compound, space group, system, theory, remark, result
Ba3Nb2S9, No. 14, "Nb on the S site, in the growth that favours it most", ML-r2SCAN+rVV10 with HSE06 band edges, further charges may be stable, formation energy with Fermi level in mid gap 4.1 eV
Be2Sn2As3P, No. 5, "Sn-site Sb, in the growth that favours it most", ML-r2SCAN with HSE06 band edges, further charges may be stable, formation energy with Fermi level in mid gap 1.1 eV
MgHg3Te4, No. 121, "Hg self-interstitial, in the growth that favours it most", ML-r2SCAN+rVV10 with HSE06 band edges, further charges may be stable, formation energy with Fermi level in mid gap 0.9 eV
KIn3S5, No. 12, "S vacancy, in the growth that favours it most", ML-r2SCAN+rVV10 with HSE06 band edges, further charges may be stable, formation energy with Fermi level in mid gap 0.3 eV
SrAgSb, No. 194, "H at an interstitial site, in the growth that favours it most", ML-r2SCAN+rVV10 with HSE06 band edges, further charges may be stable, formation energy with Fermi level in mid gap 0.7 eV
Mg2CdSeS2, Cmc21, interstitial H, "an ML model of the study of a defect (r2SCAN+rVV10, against HSE06's band edges)", further charges may be stable, "defect's formation energy in mid-gap, under the growth that favours it 1.6 eV"
BaTe2O6, Cmcm, Mg on Te's site, "an ML model of the study of a defect (r2SCAN, against HSE06's band edges)", further charges may be stable, "defect's formation energy in mid-gap, under the growth that favours it 2.3 eV"
V2O5, No. 12, vanadium-site Sc, "an ML model of the study of a defect (r2SCAN+rVV10, against HSE06's band edges)", further charges may be stable, "defect's formation energy in mid-gap, under the growth that favours it 3.3 eV"